Rough figures, taken from calculations and perturbed at random

{"formula": "3C-silicon carbide", "case": "complex formed by boron substituting for carbon and oxygen substituting for carbon", "xc": "approximate HSE06", "binding energy (positive if they attract) (Fermi level at the valence band's top) [eV]": 0.35}
{"formula": "HfO2", "sg": "Pca21", "case": "La on Hf's site next to Mg on Hf's site", "xc": "approximate HSE06", "binding energy (positive if they attract) (Fermi level at the conduction band's bottom) [eV]": -0.16}
{"formula": "α-gallium(III) nitride", "case": "complex formed by boron substituting for gallium and beryllium in an interstitial position", "xc": "approximate HSE06", "binding energy (positive if they attract) (B_Ga(0) + Be_i(+2) + 2 e⁻ → B_Ga–Be_i(0)) [eV]": 1.68}